{"formula": "Lu/CdSe(10-10) contact", "xc": "ML-DFT-r2SCAN", "interface energy [J/m²]": -2.76}
{"formula": "SnOS", "sg": "P213, #198", "case": "Sn(i)", "xc": "ML-r²SCAN with HSE06 band edges", "remark": "further charges may be stable", "transition level above valence band (+1/0) [eV]": 1.97}